Approximate values from a learned model for real and hypothetical materials (not first-principles results).

Calculations on P4/mmm Sr2Nb5O9(001)/Fm-3m NdS(100) with ML-r2SCAN+rVV10 (remark: this method failed a lab check) yield a work of separation of 1.4 J/m².
With ML-DFT (r2SCAN), we obtain for MnFePd3 in C2/m a phonon-limited resistivity at 300 K of 19 μΩ cm.
With ML-r2SCAN+rVV10, we obtain for bilayer FeS (remark: this method failed a lab check) a work of separation of 0.33 J/m².
Calculations on triclinic Mn16BiSi15O48 in P1, triclinic with ML-r2SCAN+U+rVV10 yield a bulk modulus of 91 GPa.
Calculations on orthorhombic PbNi2Sc2 in Cmmm, orthorhombic with ML-DFT (r2SCAN) yield an estimated band gap of 0.0 eV.
Calculations on monoclinic TiAl2MgO6 in P21, monoclinic with ML-DFT (r2SCAN) yield a hole mass of 4 m_e.
Calculations on non-crystalline SiScYON (23 at.% Si, 11.9 at.% Sc, 4.8 at.% Y, 38.6 at.% O and 21.7 at.% N) with an ML model of a learned potential yield a density of 3.4 g/cm³.
Calculations on amorphous SiO2/HfO2 with an oxide layer of 50% W and 50% Yb, at 3.6×10¹⁴ cations/cm² with ML-DFT (r2SCAN) (remark: a learned potential made the glass; this method failed a lab check; the HfO2 is largely crystalline) yield a threshold shift of -0.10 V.
With ML-r2SCAN+rVV10, we obtain for amorphous Pb59Hf19Zn17Nb5 oxide (remark: a learned potential made the glass) a formation energy of -2.0 eV/atom.
Calculations on the Pd(100)/1L GaSe junction with ML-r2SCAN+rVV10 yield a unrelaxed work of separation of 1.2 J/m².
With ML-DFT (r2SCAN), we obtain for Ca4AsPO in I4mm an electronic permittivity of 6.7.
Calculations on amorphous Ag55Y45 oxide with ML-r2SCAN+rVV10 (remark: a learned potential made the glass) yield a Young's modulus of 77 GPa.